# Properties predicted by machine learning for real and hypothetical materials (not simulated directly)

When ErAgGa [Fmmm] is calculated with ML-r2SCAN meta-GGA (remark: 4f levels left out), the predicted electronic band gap is 0.00 eV.